# Output of a DFT surrogate

H_i in orthorhombic CdSiN2 (Pca2_1, #29) was studied in an ML model of the study of a defect (r²SCAN, against HSE06's band edges) (remark: further charges may be stable), where its defect formation enthalpy at mid-gap E_F under the growth conditions most favourable to the defect equals 0.86 eV.
Interstitial Na in K5Na3Mo4O16 (P1) (in the growth that favours it most) was studied in ML-r²SCAN with HSE06 band edges (remark: further charges may be stable), where its defect formation energy at mid-gap equals -0.61 eV.
Vanadium incorporated on the Ga sublattice in tetragonal ZnGa2SiAs4 (I-42m, #121) (at the allowed chemical potentials that minimize its formation energy) was studied in ML-r²SCAN with HSE06 band edges (remark: further charges may be stable), where its defect formation energy at mid-gap equals 1.15 eV.
Vanadium incorporated on the Dy sublattice in rhombohedral NaDySe2 (R-3m, #166) (at the allowed chemical potentials that minimize its formation energy) was studied in ML-r²SCAN+rVV10 with HSE06 band edges (remark: further charges may be stable), where its defect formation energy at mid-gap equals 0.56 eV.
Within an ML model of the study of a defect (r²SCAN+rVV10, against HSE06's band edges), Cd_i in monoclinic Be2CdTe3 (Cc, #9) (remark: further charges may be stable) is found to have a defect formation enthalpy at mid-gap E_F under the growth conditions most favourable to the defect of 3.14 eV.
Within ML-r²SCAN+rVV10 with HSE06 band edges, Ag vacancy in Ag2MgSiSe3S (Cm) (in the growth that favours it most) (remark: further charges may be stable) is found to have a defect formation energy at mid-gap of -0.13 eV.
Ca_As in monoclinic As2O3 (C2/m, #12) was studied in an ML model of the study of a defect (r²SCAN, against HSE06's band edges, with one trapped carrier's self-interaction removed) (remark: further charges may be stable), where its defect formation enthalpy at mid-gap E_F under the growth conditions most favourable to the defect equals 0.98 eV.
Hf_i in tetragonal CaHfN2 (P4/nmm, #129) (at the allowed chemical potentials that minimize its formation energy) was studied in ML-r²SCAN with HSE06 band edges (remark: further charges may be stable), where its defect formation energy at mid-gap equals 1.75 eV.
V_Sc in cubic Sc2PdSe4 (Fd-3m, #227) (at the allowed chemical potentials that minimize its formation energy) was studied in ML-r²SCAN+rVV10 with HSE06 band edges (remark: further charges may be stable), where its defect formation energy at mid-gap equals 1.63 eV.
Within ML-r²SCAN with HSE06 band edges, Sr on K's site in KHF2 (I4/mcm) (in the growth that favours it most) (remark: further charges may be stable) is found to have a defect formation energy at mid-gap of 0.27 eV.
N on O's site in La3GaO6 (Cmc21) (in the growth that favours it most) was studied in ML-r²SCAN with HSE06 band edges (remark: further charges may be stable), where its defect formation energy at mid-gap equals 1.83 eV.
Na_Zn in monoclinic ordered Hg0.2Zn0.8Te (C2, #5) was studied in an ML model of the study of a defect (r²SCAN+rVV10, against HSE06's band edges, with one trapped carrier's self-interaction removed) (remark: further charges may be stable), where its defect formation enthalpy at mid-gap E_F under the growth conditions most favourable to the defect equals 0.41 eV.
Fe on N's site in LaFeN2 (I-42d) (in the growth that favours it most) was studied in ML-r²SCAN with HSE06 band edges (remark: further charges may be stable), where its defect formation energy at mid-gap equals 3.04 eV.
H_i in orthorhombic SrSc2S4 (Pnma, #62) (at the allowed chemical potentials that minimize its formation energy) was studied in ML-r²SCAN with HSE06 band edges (remark: further charges may be stable), where its defect formation energy at mid-gap equals 1.40 eV.
Sb_S in monoclinic CuPt2S4 (P2/m, #10) (at the allowed chemical potentials that minimize its formation energy) was studied in ML-r²SCAN with HSE06 band edges (remark: further charges may be stable), where its defect formation energy at mid-gap equals 1.66 eV.
H_i in rhombohedral ordered In0.5Al0.5P (R3m, #160) (at the allowed chemical potentials that minimize its formation energy) was studied in ML-r²SCAN with HSE06 band edges (remark: further charges may be stable), where its defect formation energy at mid-gap equals 1.90 eV.